# A fitted model's guesses for possibly hypothetical materials (not first-principles results)

Calculations on ZnIr2B2 (Cmmm, #65) with ML-DFT-r2SCAN yield an incompressibility of 239 GPa.

With ML-DFT-r2SCAN, we obtain for Cu3YSrSi4O15 (P1, #1) an incompressibility of 96 GPa.

Calculations on MoCuCa2O6 (I-42m, #121) with ML-r2SCAN+U yield an incompressibility of 118 GPa.

Calculations on AuAg3S2 (R32, #155) with ML-DFT-r2SCAN yield an incompressibility of 44.5 GPa.

Calculations on Nb4Mn4Ge3Si4 (I4/mmm) with ML-DFT-r2SCAN yield an incompressibility of 164 GPa.

With ML-DFT-PBEsol, we obtain for Zr5Ti5Sb3Ru3C2 (P63/mcm, #193) an incompressibility of 162 GPa.

With ML-DFT-r2SCAN, we obtain for GeSiSb2As2 (P1) an incompressibility of 23.5 GPa.

With ML-DFT-r2SCAN, we obtain for Fe5MnSc3ZrP6 (P1, #1) an incompressibility of 135 GPa.

Calculations on Hf7MoSe4O12 (P-1) with ML-DFT-r2SCAN yield an incompressibility of 158 GPa.

With ML-DFT-r2SCAN, we obtain for VY3C2N2 (P63/mmc, #194) an incompressibility of 170 GPa.

With ML-r2SCAN+rVV10, we obtain for PdAu2GeBi4 (C2, #5) an incompressibility of 74 GPa.

Calculations on Bi12NiCo10FeNb8Hf2 (P-1, #2) with ML-DFT-r2SCAN yield an incompressibility of 130 GPa.

Calculations on La15Mg4In (P4/mmm) with ML-DFT-r2SCAN yield an incompressibility of 29.6 GPa.

With ML-DFT-r2SCAN, we obtain for Ca3Cu3Mo2As6 (C2221) an incompressibility of 73 GPa.

Calculations on Cu4RhSr (F-43m, #216) with ML-DFT-r2SCAN yield an incompressibility of 111 GPa.

Calculations on SnHgF6 (P-1, #2) with ML-r2SCAN+U yield an incompressibility of 25.6 GPa.